Estimated by a model fitted to DFT

[surrogate r2SCAN+rVV10] orthorhombic Y4C5(010) on top of cubic V(111): ideal work of separation = 4.5 J m-2
[surrogate r2SCAN+rVV10] P-3m1 Ti2O(10-10) on Im-3m Na(110): ideal work of separation = 1.2 J m-2